Task: estimate the ML-r²SCAN result for zirconium scandium nickel germanide (ZrSc2Ni4Ge4) (Immm).
Answer: color coordinate L* 76

Task: estimate the ML-r²SCAN result for SrSiGeRh2 (P-1).
Answer: lowest plasmon energy 15 eV

Task: estimate the ML-r²SCAN result for MgFe13 (Fm-3c).
Answer: imaginary dielectric function ε2 (interband only) at 1.5 eV 21

Q: What does ML-r²SCAN give for TaIr2 intermetallic (Cmmm)?
A: The C66 is 196 GPa.

Q: What does ML-r2SCAN+rVV10 give for silver magnesium tin telluride (Ag2MgSnTe4) (Pmn2_1)?
A: The predicted Eg^dir is 0.6 eV.

Q: What does ML-r²SCAN give for HfSi2Ag3Sn7 (R-3m)?
A: The width of the energy range where the principal components of Re ε differ in sign is 0.00 eV.

Task: estimate the ML-r2SCAN+rVV10 and HSE06 result for C3H9Cl2CuNO2 (P2_1/c).
Answer: band center of the strongest IR absorption 2663 1/cm

Task: estimate the ML-r²SCAN result for Hf3Pd2Ga3 intermetallic (Immm).
Answer: product of electrical resistivity ρ and carrier mean free path λ 19 ×10⁻¹⁶ Ω m²